non-crystalline Hf21.3Sc13.7Al5.2O37N22.7 was studied in ML-DFT (r2SCAN) (remark: a learned potential made the glass), where its static dielectric constant equals 21.7.
Ca3Ge3As2O12 [P-1] was studied in ML-r2SCAN+U (remark: without LO-TO splitting), where its top optical phonon equals 871 cm-1.
The (111) surface of Ba2Mg6Pt10Rh [Cmcm] was studied in ML-r2SCAN+rVV10, where its work function equals 3.46 eV.
Within ML-r2SCAN+rVV10, orthorhombic NaGa7Te7Se4 [Pmn21] is found to have a hole mass of 1.04 m_e.